Surrogate-model predictions

Task: estimate the ML-HSE06 result for a Li_Al substitution next to a Ti atom occupying an Al site in α-Al2O3 (remark: shallow levels aren't counted).
Answer: transition level above valence band (-1/-2) 5.17 eV

Task: estimate the ML-estimated HSE06 result for the Ge vacancy beside Br at an O site in rutile GeO2 (remark: shallow levels aren't counted).
Answer: ε(0/-1) above the valence band maximum 1.4 eV

Q: What does ML-HSE06 give for the first-neighbour pair formed by the Cd-on-Zn substitution and a vacancy left by a missing O atom in wurtzite ZnO in P63mc (remark: shallow levels aren't counted)?
A: The ε(+2/0) above the valence band maximum is 1.5 eV.

Task: estimate the ML-estimated HSE06 result for Al at a site normally held by Si and one Sn atom in place of a host Si atom side by side in β-Si3N4 (remark: shallow levels aren't counted).
Answer: ε(-1/-3) above the valence band maximum 4.64 eV

Task: estimate the ML-HSE06 result for tin on the carbon site beside arsenic in place of one silicon atom in 4H-SiC (remark: shallow levels aren't counted).
Answer: ε(+2/+1) − E_V 0.18 eV

Q: What does ML-estimated HSE06 give for the V_O-Li_i complex in HfO2 in Pca21 (remark: shallow levels aren't counted)?
A: The (+3/+1) level measured from the valence band maximum is 3.46 eV.

Q: What does surrogate HSE06 give for Fe on Zr's site next to Se on O's site in Hf0.5Zr0.5O2 in hafnia's polar orthorhombic form, with Hf and Zr in alternate (001) planes (remark: shallow levels aren't counted)?
A: The +7/+6 level, VBM-referenced is 0.48 eV.

Q: What does surrogate HSE06 give for the nearest-neighbour configuration of a single F interstitial and the Al-on-Mo substitution in bulk 2H-MoS2 (remark: shallow levels aren't counted)?
A: The ε(-1/-2) − E_V is 0.35 eV.

Task: estimate the estimated HSE06 result for a Mn_Si substitution paired with W on the Si site in Si2N2O in Cmc21 (remark: shallow levels aren't counted).
Answer: transition level above valence band (+2/+1) 1.16 eV

Task: estimate the ML-HSE06 result for the nearest-neighbour configuration of the Al_Si substitutional defect and substitutional Ba on the Si site in HfSiO4 in I41/amd (remark: shallow levels aren't counted).
Answer: transition level above valence band (+2/+1) 0.35 eV

Q: What does ML-predicted HSE06 give for Cl on Ge's site next to N on Ge's site in germanium (remark: shallow levels aren't counted)?
A: The transition level for +2/+1 relative to the VBM is 0.44 eV.

Task: estimate the estimated HSE06 result for Mo on Ce's site next to Sr on Ce's site in ceria (CeO2) (remark: shallow levels aren't counted).
Answer: ε(0/-1) referenced to the valence band edge 2.81 eV

Task: estimate the ML-predicted HSE06 result for Au on Si's site next to Pd on Si's site in diamond cubic Si (remark: shallow levels aren't counted).
Answer: transition level for -1/-2 relative to the VBM 1.08 eV

Q: What does ML-HSE06 give for the first-neighbour pair formed by Co at an interstitial site and a single Sn interstitial in tetragonal rutile SnO2 (remark: shallow levels aren't counted)?
A: The thermodynamic charge transition level (+2/+1) from the valence band is 2.53 eV.

Q: What does ML-predicted HSE06 give for the Ti_B substitutional defect directly beside Sc at a site normally held by B in bulk hexagonal BN (remark: shallow levels aren't counted)?
A: The -1/-2 level, VBM-referenced is 5.54 eV.

Task: estimate the ML-HSE06 result for a complex of one Li atom in place of a host Zn atom and Re substituting for In at nearest-neighbour separation in InGaZnO4 in P2/m (an ordered alloy) (remark: shallow levels aren't counted).
Answer: energy of the +1/0 transition above the valence band top 2.48 eV

Task: estimate the surrogate HSE06 result for a complex of As substituting for O and interstitial Ga in β-Ga2O3 (remark: shallow levels aren't counted).
Answer: ε(+2/0) above the valence band maximum 4 eV

Task: estimate the ML-estimated HSE06 result for the first-neighbour pair formed by Cd at a site normally held by In and Cr at an interstitial site in cubic In2O3 (remark: shallow levels aren't counted).
Answer: transition level above valence band (+3/+2) 0.1 eV

Q: What does estimated HSE06 give for the As_N substitutional defect immediately neighbouring the K_Ga substitutional defect in wurtzite GaN (remark: shallow levels aren't counted)?
A: The energy of the 0/-1 transition above the valence band top is 1.47 eV.

Q: What does ML-estimated HSE06 give for a complex of Fe at a site normally held by Ti and one K atom in an interstitial position at nearest-neighbour separation in tetragonal SrTiO3 in I4/mcm (remark: shallow levels aren't counted)?
A: The thermodynamic 0/-1 level above the valence band is 2.99 eV.

Q: What does estimated HSE06 give for Mg on Al's site next to Te on N's site in wurtzite AlN (remark: shallow levels aren't counted)?
A: The energy of the +1/0 transition above the valence band top is 1.45 eV.

Task: estimate the ML-predicted HSE06 result for the La monovacancy next to one Cr atom in an interstitial position in hexagonal La2O3 (remark: shallow levels aren't counted).
Answer: transition level above valence band (-2/-3) 4.46 eV

Q: What does estimated HSE06 give for Sn on Ge's site next to a vacancy of Ge in SiGe, ordered as zinc blende (the real alloy is random) (remark: shallow levels aren't counted)?
A: The thermodynamic -1/-2 level above the valence band is 0.72 eV.

Task: estimate the ML-HSE06 result for an extra, interstitial carbon atom beside a missing oxygen atom in rhombohedral LaAlO3 (remark: shallow levels aren't counted).
Answer: transition level above valence band (+4/+2) 2.14 eV